Approximate values: calculated results with some random noise added.

The approximate r²SCAN+rVV10 with HSE06 band edges functional places the electron barrier from the bottom layer into the top layer for Ca(OH)$_{2}$/Mo$_{0.25}$W$_{0.75}$Te$_{2}$ bilayer at 2.9 eV.
Going by approximate r²SCAN+rVV10 with HSE06 band edges, the electron barrier from the bottom layer into the top layer for SnS$_{2}$/BiI$_{3}$ bilayer should be about -0.2 eV.
The table lists the approximate r²SCAN+rVV10 with HSE06 band edges electron barrier from the bottom layer into the top layer for WSeS on ZrS2 as 1.5 eV.
The approximate r²SCAN+rVV10 with HSE06 band edges prediction for the electron barrier from the bottom layer into the top layer of MgI$_{2}$/WSi$_{2}$N$_{4}$ bilayer is about 0.6 eV.
Approximate r²SCAN+rVV10 with HSE06 band edges predicts the electron barrier from the bottom layer into the top layer for Bi2Te2Se on SnS to be -2.15 eV.
The value we adopt for the approximate r²SCAN+rVV10 with HSE06 band edges electron barrier from the bottom layer into the top layer of WS2 on ZnPS3 is about -0.20 eV.
For HfS$_{2}$/ZrNCl bilayer, approximate r²SCAN+rVV10 with HSE06 band edges gives the electron barrier from the bottom layer into the top layer as -0.02 eV.
When GaS/MgPSe$_{3}$ bilayer is treated with approximate r²SCAN+rVV10 with HSE06 band edges, the electron barrier from the bottom layer into the top layer is 0.1 eV.
The electron barrier from the bottom layer into the top layer that approximate r²SCAN+rVV10 with HSE06 band edges assigns to GaSe on BiOI is 1.21 eV.
Property: electron barrier from the bottom layer into the top layer; system: MoSSe/WS$_{2}$ bilayer; approximate r²SCAN+rVV10 with HSE06 band edges value: about -0.11 eV.
The predicted electron barrier from the bottom layer into the top layer for ZrSSe on PtSe2, using approximate r²SCAN+rVV10 with HSE06 band edges, is about -0.17 eV.
Going by approximate r²SCAN+rVV10 with HSE06 band edges, the electron barrier from the bottom layer into the top layer for SnS on ZnPS3 should be 0.31 eV.
For Mo$_{0.25}$W$_{0.75}$S$_{2}$/PtS$_{2}$ bilayer, the approximate r²SCAN+rVV10 with HSE06 band edges electron barrier from the bottom layer into the top layer is about 0.26 eV.
Result for PbI$_{2}$/Mo$_{0.25}$W$_{0.75}$S$_{2}$ bilayer, approximate r²SCAN+rVV10 with HSE06 band edges level, electron barrier from the bottom layer into the top layer: -0.38 eV.
